Compound, Space group, Functional, Remark, Ionization energy [eV]
Ho2AlCdGaO7 (10-1), P2_1/m, ML-r2SCAN, 4f levels left out, 5.9